Estimated by a model fitted to DFT

We ran ML-estimated r²SCAN+rVV10 on a film of orthorhombic OsP2(010) on hexagonal BN(0001) and found that its work of separation (WoS) is 0.34 J/m². When a film of fcc Pb(110) on trigonal SiTe2(10-10) is calculated with ML-estimated r²SCAN+rVV10, the work of separation (WoS) is 0.45 J/m². When a film of cubic NiAl(110) on rhombohedral AlF3(01-12) is calculated with ML-estimated r²SCAN+rVV10 (remark: this method failed a lab check: work of separation), the work of separation (WoS) is 0.38 J/m². We ran ML-estimated r²SCAN+rVV10 on a film of hexagonal Pt2B(10-10) on tetragonal InGaP2(100) [zincblende (110)] (remark: this method failed a lab check: work of separation) and found that its work of separation (WoS) is 1.92 J/m².